Estimates, from a fitted model

# ML-estimated band gap [electronvolts]
F-43m AsGa0.1In0.9 0.49
Cl2Cu2F12Rh 2.4
FS3ScSr2 2.9
O9PrSbSe3 4.1
BrFeH4Na2O4 2.7
BaS4SnSr 2.8
Ga1.99Ag0.01Se2.99 2.2
InLi3P2 1.8
ScN0.76O0.24 1.6
Ag2C2CoN2 2.4
CuPS3Tl 2.2
AlBi0.02Sb0.98 1.6
I-4 Hg0.7Cd0.3Cu2SiTe4 0.9
AlFe2NaS4 1.5
Ba3FeSe4O0.02Br0.98 1.4
Ba4ClSb3Se8 1.5